Machine-learning estimates, not calculations

compound & method & remark & work of separation [J/m²] \\
\hline
P-43m Cu3VSe4(110) on P63mc GaN(11-20) & ML-estimated r2SCAN+rVV10 & - & 0.88 \\
film of TaIr$_{3}$(100) on Si(111) & ML-estimated r2SCAN+rVV10 & this method failed a lab check: work of separation & 4.52 \\
Pt3Sn(111) on MgO(001) (rock salt structure) & ML-estimated r2SCAN+rVV10 & this method failed a lab check: a work of adhesion's change between two substrates & 0.83 \\
film of Ti$_{2}$N(110) on hexagonal CdSe(11$\bar{2}$0) & ML-estimated r2SCAN+rVV10 & this method failed a lab check: work of separation & 2.49 \\
film of MgAu(110) on MgBe$_{2}$N$_{2}$(10$\bar{1}$1) & ML-estimated r2SCAN+rVV10 & this method failed a lab check: work of separation & 0.7 \\
film of VB$_{2}$(10$\bar{1}$1) on LaSn$_{3}$(111) & ML-estimated r2SCAN+rVV10 & - & 1.82 \\
film of FeAl$_{3}$Si$_{2}$(001) on ThSe(100) & ML-estimated r2SCAN+rVV10 & - & 2.22 \\
film of TbHg(100) on tetragonal ZrO$_{2}$(101) & ML-estimated r2SCAN+rVV10 & this method failed a lab check: work of separation & 1.85 \\
film of Ba$_{3}$In$_{2}$O$_{6}$(001) on ZnAl$_{2}$Te$_{4}$(100) & ML-estimated r2SCAN+rVV10 & - & 0.27 \\
film of Mo$_{2}$N(101) on LuRh$_{2}$(110) & ML-estimated r2SCAN+rVV10 & - & 4.69 \\
film of Ca(110) on Na$_{2}$O(111) & ML-estimated r2SCAN+rVV10 & this method failed a lab check: work of separation & 0.81 \\
Zn(0001) on MgTiO3(0001) (ilmenite structure) & ML-estimated r2SCAN+rVV10 & this method failed a lab check: a work of adhesion's change between two substrates & 0.71 \\